Nb2PdBe3 [P63/mmc] / ML-r2SCAN meta-GGA / ħω_p 3.83 eV
Na4Li4HfSiN2 [C2/c, monoclinic] / ML-r2SCAN meta-GGA / ħω_p 2.59 eV
ErScSnRh [P4mm] / ML-r2SCAN meta-GGA / ħω_p 4.13 eV
Sc3V4As2S8 [P21/m, monoclinic] / ML-r2SCAN meta-GGA / ħω_p 0.87 eV
BAuO [P63mc, hexagonal] / ML-r2SCAN meta-GGA / ħω_p 2.41 eV
praseodymium iridium phosphide (PrIr2P2) [Fddd, orthorhombic] / ML-r2SCAN meta-GGA / ħω_p 2.93 eV
intermetallic LaPd2Sn [P2/m, monoclinic] / ML-r2SCAN meta-GGA / ħω_p 3.85 eV
hafnium cobalt zinc boride (HfCo2ZnB) [P4/mmm, tetragonal] / ML-r2SCAN meta-GGA / ħω_p 2.79 eV